Compound & Method & Remark & Effective work function [eV] \\
\hline
NiSc gate electrode on a-ZrO$_2$ & ML-r2SCAN meta-GGA & a learned potential made the glass; this method failed a lab check & 3.62 \\
SnNb gate electrode on a-HfO$_2$ & ML-r2SCAN meta-GGA & a learned potential made the glass; this method failed a lab check & 4.32 \\
Ni3Mo on amorphous ZrO2 & ML-r2SCAN meta-GGA & a learned potential made the glass; this method failed a lab check & 4.35 \\
Os gate electrode on a-ZrO$_2$, with 7 interfacial O atoms per nm² & ML-r2SCAN meta-GGA & a learned potential made the glass; this method failed a lab check & 5.28 \\
ZrTa gate electrode on a-HfO$_2$ & ML-r2SCAN meta-GGA & a learned potential made the glass; this method failed a lab check & 3.54 \\
largely disordered Hf3Au on amorphous ZrO2 with 7 O/nm² between them & ML-r2SCAN meta-GGA & a learned potential made the glass; this method failed a lab check & 3.56 \\
largely disordered YPb gate electrode on a-HfO$_2$, with 2 interfacial O atoms per nm² & ML-r2SCAN meta-GGA & a learned potential made the glass; this method failed a lab check & 3.46 \\
Hf3La on amorphous ZrO2 & ML-r2SCAN meta-GGA & a learned potential made the glass; this method failed a lab check & 3.60 \\
crystalline Cu gate electrode on a-HfSiO$_4$ & ML-r2SCAN meta-GGA & a learned potential made the glass; this method failed a lab check & 4.51 \\
InPt gate electrode on a-SiO$_2$ & ML-r2SCAN meta-GGA & a learned potential made the glass; this method failed a lab check & 4.03 \\
Hf$_3$Ag gate electrode on a-SiO$_2$ & ML-r2SCAN meta-GGA & a learned potential made the glass; this method failed a lab check & 3.79 \\
crystalline NbVC2 on amorphous SiO2 & ML-r2SCAN meta-GGA & a learned potential made the glass; this method failed a lab check & 4.20 \\